According to ML-r²SCAN+rVV10, S12H10Br4Hg2Se4 (P-1) has a mean acoustic wave velocity of 1.48 km/s.

At the ML-r²SCAN+rVV10 level, Mg6In6P8S25 (P-3m1) shows a mean acoustic wave velocity of 2.64 km/s.

At the ML-r²SCAN level, TiCr3In3B9P2 (P6/mmm) shows a mean acoustic wave velocity of 4.44 km/s.

At the ML-r²SCAN level, CaRhFe3 (P4/nmm) shows a mean acoustic wave velocity of 2.86 km/s.

According to ML-r²SCAN, Y2Fe11Co6 (R-3m) has a mean acoustic wave velocity of 3.44 km/s.

At the ML-r²SCAN level, Sr3Pd2Al4 (C2/m) shows a mean acoustic wave velocity of 2.49 km/s.

At the ML-r²SCAN level, Be2ZnSiTe5 (I-42m) shows a mean acoustic wave velocity of 2.59 km/s.

According to ML-r²SCAN, KPd2Se3 (P-3m1) has a mean acoustic wave velocity of 1.83 km/s.

According to ML-r²SCAN, Pd2AuIn (P4/mmm) has a mean acoustic wave velocity of 2.24 km/s.

According to ML-r²SCAN, V2CuSi3SbPd9 (Cmmm) has a mean acoustic wave velocity of 2.79 km/s.

At the ML-r²SCAN level, MnGaSi (P-6m2) shows a mean acoustic wave velocity of 4.08 km/s.

At the ML-r²SCAN level, Mn2Ni5Al (I4/mmm) shows a mean acoustic wave velocity of 3.75 km/s.

At the ML-r²SCAN level, CdGe (Pnma) shows a mean acoustic wave velocity of 2.04 km/s.

At the ML-r²SCAN level, Sr2MnAu4Zn3 (Pmm2) shows a mean acoustic wave velocity of 1.58 km/s.

According to ML-r²SCAN, Hf8O2N (P-3m1) has a mean acoustic wave velocity of 2.83 km/s.

According to ML-r²SCAN+rVV10, In2Po4BiSb (R-3) has a mean acoustic wave velocity of 1.63 km/s.

At the ML-r²SCAN level, Y2Mo3Al (R-3m) shows a mean acoustic wave velocity of 3.02 km/s.

According to ML-r²SCAN, ErNb6S8 (Fmm2) has a mean acoustic wave velocity of 3.86 km/s.

According to ML-r²SCAN, NaCaV3O9 (P-6c2) has a mean acoustic wave velocity of 3.13 km/s.

At the ML-r²SCAN level, Bi10Sn4O3 (I4/mmm) shows a mean acoustic wave velocity of 1.48 km/s.

According to ML-r²SCAN, In6Al2ON (Fm-3m) has a mean acoustic wave velocity of 2.13 km/s.

At the ML-r²SCAN level, MgHfMn2 (P4/mmm) shows a mean acoustic wave velocity of 2.79 km/s.

According to ML-r²SCAN, EuRu2Sn2 (I4/mmm) has a mean acoustic wave velocity of 2.42 km/s.

According to ML-r²SCAN, Rb2Mg3Te4 (Ibam) has a mean acoustic wave velocity of 1.82 km/s.